# Learned estimates of DFT results

[ML-r2SCAN] PtSi/diamond (110) stack: areal energy density of the interface = 3.90 J m⁻²
[ML-r2SCAN] VGe2/AlN (10-10) stack: areal energy density of the interface = 2.25 J m⁻²
[ML-r2SCAN] Sm on ZnO(000-1): areal energy density of the interface = -7.10 J m⁻²
[ML-r2SCAN] TiNi/GaN (000-1) stack: areal energy density of the interface = -0.59 J m⁻²
[ML-r2SCAN] PtGe/AlGaN2 (000-1) stack: areal energy density of the interface = 1.82 J m⁻²
[ML-r2SCAN] LaSe/ZnSe (110) stack: areal energy density of the interface = -0.29 J m⁻²
[ML-r2SCAN] TiFe/Si (110) stack: areal energy density of the interface = 0.58 J m⁻²
[ML-r2SCAN] MgAg/Si (100) stack, with interfacial H: areal energy density of the interface = 0.83 J m⁻²
[ML-r2SCAN] ScSi/β-Ga2O3 (100) stack: areal energy density of the interface = -4.08 J m⁻²
[ML-r2SCAN] YGa/CdSe (10-10) stack: areal energy density of the interface = -1.39 J m⁻²
[ML-r2SCAN] NbC/Ge (100) stack: areal energy density of the interface = 1.05 J m⁻²
[ML-r2SCAN] MgPd/3C-SiC (110) stack: areal energy density of the interface = 2.17 J m⁻²
[ML-r2SCAN] BeCo/α-Ga2O3 (0001) stack: areal energy density of the interface = -1.71 J m⁻²
[ML-r2SCAN] Ti3SiC2 on Si(001): areal energy density of the interface = 0.81 J m⁻²
[ML-r2SCAN] La on AlGaAs2(001): areal energy density of the interface = -3.35 J m⁻²
[ML-r2SCAN] Nb6C5/SiGe (110) stack: areal energy density of the interface = 1.05 J m⁻²
[ML-r2SCAN] Er3Si5/Cd2SeTe (001) stack: areal energy density of the interface = -0.40 J m⁻²
[ML-r2SCAN] Hf4CuSi4/GaN (000-1) stack: areal energy density of the interface = 0.20 J m⁻²
[ML-r2SCAN] MoN on c-BN(001): areal energy density of the interface = -0.91 J m⁻²
[ML-r2SCAN] Co on Si(110): areal energy density of the interface = 0.60 J m⁻²
[ML-r2SCAN] TaNi2 on GaAs(110): areal energy density of the interface = 1.07 J m⁻²
[ML-r2SCAN] Lu3Si5/6H-SiC (0001) stack: areal energy density of the interface = 1.26 J m⁻²
[ML-r2SCAN] ScNi on AlN(000-1): areal energy density of the interface = 1.44 J m⁻²
[ML-r2SCAN] Ti2AlC/SiGe (110) stack: areal energy density of the interface = -0.17 J m⁻²
[ML-r2SCAN] Na/InGaAs2 (001) stack: areal energy density of the interface = -0.86 J m⁻²
[ML-r2SCAN] BePd/AlGaN2 (10-10) stack: areal energy density of the interface = 1.06 J m⁻²
[ML-r2SCAN] PdPb2/β-Ga2O3 (010) stack: areal energy density of the interface = 1.52 J m⁻²
[ML-r2SCAN] TiAl2/GaAs (110) stack: areal energy density of the interface = 0.95 J m⁻²
[ML-r2SCAN] Tm/SiGe (100) stack: areal energy density of the interface = -2.55 J m⁻²
[ML-r2SCAN] Ba/BP (110) stack: areal energy density of the interface = -0.49 J m⁻²
[ML-r2SCAN] ScNi/InP (110) stack: areal energy density of the interface = -1.11 J m⁻²
[ML-r2SCAN] CaAg on Ge(110): areal energy density of the interface = -0.48 J m⁻²